Machine-learning estimates, not calculations

When Brᵢ migration in anatase titania (q = +3) is calculated with ML-predicted HSE06, the migration barrier is 1.34 eV.

When the vacancy-Li pair (V_B–Liᵢ) in hexagonal boron nitride is calculated with estimated HSE06, the pairing energy (positive means attraction) for (V_B-Liᵢ)⁻¹ formed from V_B⁻² + Liᵢ⁺¹ is 5.18 eV.